A fitted model's guesses for possibly hypothetical materials (not calculations)

| compound | space group | theory | maximum longitudinal piezoelectric coefficient e$_{33}$* [C/m²] |
|---|---|---|---|
| La3CuTeSe7 | P63 | ML-r2SCAN+rVV10 and r2SCAN | 1.01 |